Estimated by a model fitted to DFT

{"compound": "CeO2 (111) with a WS2 (0001) overlayer", "method": "surrogate r2SCAN+rVV10", "work of separation [J/m²]": 0.4}
{"compound": "PdS (110) with a Pt5Se4 (001) overlayer", "method": "surrogate r2SCAN+rVV10", "remark": "this method failed a lab check: work of separation", "work of separation [J/m²]": 0.8}
{"compound": "Pm-3m Sc3InN(100) on P42/mnm CoGa3(001)", "method": "surrogate r2SCAN+rVV10", "work of separation [J/m²]": 2.9}
{"compound": "F-43m GaSb(100) on P-4m2 CdZnTe2(100) [zincblende (110)]", "method": "surrogate r2SCAN+rVV10", "work of separation [J/m²]": 0.5}
{"compound": "Ni(001) on Ti-ended Ti3AlC2(0001) (312 MAX structure)", "method": "surrogate r2SCAN+rVV10", "remark": "this method has passed no lab check, and failed one on pairs that react", "work of separation [J/m²]": 5.3}
{"compound": "Ta (100) with a Sc5Ge3 (0001) overlayer", "method": "surrogate r2SCAN+rVV10", "work of separation [J/m²]": 2.9}
{"compound": "Sb2TeSe2 (0001) with a Hf (10-10) overlayer", "method": "surrogate r2SCAN+rVV10", "remark": "this method failed a lab check: work of separation", "work of separation [J/m²]": 2.4}
{"compound": "SrCl2 (111) with a PtCoO2 (0001) overlayer", "method": "surrogate r2SCAN+rVV10", "remark": "this method failed a lab check: work of separation", "work of separation [J/m²]": 1.4}